Surrogate-model predictions

compound  theory  remark  work of separation [J/m²]
trigonal Ti2O (0001)/trigonal AgScSe2 (10-10) stack  estimated r²SCAN+rVV10  this method failed a lab check: work of separation  2.74
cubic CoSi (110)/cubic LiI (100) stack  estimated r²SCAN+rVV10  this method failed a lab check: work of separation  0.34